Ca2V2O7 in P21/c | ML-r2SCAN meta-GGA | shear modulus 35.4 GPa
amorphous Si66B17Y11Ta6 oxide | ML-r2SCAN+rVV10 (remark: a learned potential made the glass) | formation energy -2.99 eV/atom
Y3SnAs2(10-14) in P-3m1 | ML-r2SCAN meta-GGA | adsorption energy of N by r2SCAN -0.53 eV
TiPt8 in contact with H-terminated diamond (111) | ML-r2SCAN meta-GGA | interface energy 0.67 J/m²
PtS in R-3m, Pt and S on each other's sites, charge: 0 | ML-r2SCAN+rVV10 | energy to exchange two nearby atoms 3.00 eV
RhBi2 in contact with O-terminated diamond (100) | ML-r2SCAN meta-GGA | interface energy -1.40 J/m²
Y2GaSi(100) in Amm2 | ML-r2SCAN meta-GGA | surface energy 1.18 J/m²
Y (0001) on a Pb-terminated PbTiO3 (100) (tetragonal perovskite structure) substrate | ML-r2SCAN+rVV10 with HSE06 band edges | electron barrier 0.53 eV
Ba3Sr3Zr2Te5Se5 in Pnma | ML-r2SCAN meta-GGA | predicted band gap 1.15 eV
SnGaGe in Pnma, (001) surface | ML-RPBE | adsorption energy of COOH by RPBE -0.08 eV
junction between InP and In0.375Al0.3125Ga0.3125As on a (001) InAs0.875P0.125 substrate | ML-HSE06+SOC (remark: this method failed a lab check) | hole barrier from the first layer into the second -0.31 eV
Ba4Sc2Hf2O11(110) in P4/mmm | ML-r2SCAN+rVV10 | ionization potential 5.28 eV